Surrogate-model predictions for materials that may not exist (not calculations).

Crystal  Space group  System  Functional  Remark  Result
AlGeSi  P3$_{2}$12, no. 153  -  ML-r2SCAN  -  intrinsic resistivity at 300 K 41.2 micro-ohm cm
LaRuGe$_{3}$  Pm$\bar{3}$n, no. 223  lanthanum–germanium anti-site defect pair, charge: 0  ML-r2SCAN  -  E$_{f}$ (close antisite pair) 2.46 eV
cubic rubidium chloroplatinate  Fm-3m  (111) surface plane, from the bulk band edges  ML-r²SCAN+rVV10  -  valence band maximum below the vacuum level 6.86 eV
V$_{2}$O$_{5}$  Pnma, no. 62  Co-on-vanadium substitution  an ML model of the study of a defect (r²SCAN+rVV10, against HSE06's band edges)  further charges may be stable  defect formation energy at mid-gap under the most favorable growth conditions 2.72 eV